Estimated by a model fitted to DFT

tetragonal SrTiO3 in I4/mcm, Cl on O's site next to Y on Ti's site
functional: ML-predicted HSE06
remark: shallow levels aren't counted
transition level above valence band (+1/0): 0.49 eV

CuAu-I ordered In0.5Ga0.5As in P-4m2, vacancy–Cu defect pair (v_Ga–Cu_i), alloy in an ordered configuration
functional: ML-predicted HSE06
binding energy (positive if they attract) (v_Ga(-1) + Cu_i(+1) → v_Ga–Cu_i(0)): 0.95 eV

zinc-blende ZnTe, interstitial Au diffusion, charge state -1
functional: estimated r²SCAN
migration barrier: 0.78 eV

HfO2 in P21/c, Re migration by the interstitial mechanism, monoclinic, charge +3
functional: surrogate HSE06
migration barrier: 3.32 eV

4H-silicon carbide in P63mc, Bi–F defect pair (Bi_Si–F_C)
functional: estimated HSE06
binding energy (positive if they attract) (Bi_Si(-1) + F_C(+1) → Bi_Si–F_C(0)): 2.5 eV

Si2N2O in Cmc21, C on O's site next to Cl on O's site
functional: surrogate HSE06
remark: shallow levels aren't counted
transition level above valence band (+1/0): 2.31 eV

zinc-blende GaAs in F-43m, vacancy of Ga next to interstitial vanadium (V, which isn't a vacancy)
functional: ML-estimated HSE06
remark: shallow levels aren't counted
transition level above valence band (-1/-2): 1.15 eV

rutile titanium dioxide, F–Se defect pair (F_O–Se_O)
functional: ML-predicted HSE06
binding energy (positive if they attract) (between neutral defects): 0.07 eV

β-gallium oxide, La–Fe defect pair (La_Ga–Fe_i)
functional: ML-estimated HSE06
binding energy (positive if they attract) (La_Ga(0) + Fe_i(+1) → La_Ga–Fe_i(+1)): 0.04 eV

zircon-type ZrSiO4, diffusion of O-site C via O vacancies, charge state -2
functional: surrogate HSE06
migration barrier: 3.96 eV

2H-tungsten diselenide in P63/mmc, Br–In defect pair (Br_Se–In_W)
functional: ML-estimated HSE06
binding energy (positive if they attract) (Br_Se(+1) + In_W(-2) → Br_Se–In_W(-1)): 1.08 eV

bixbyite scandium oxide, interstitial Sn diffusion, charge state 0
functional: estimated r²SCAN
migration barrier: 1.27 eV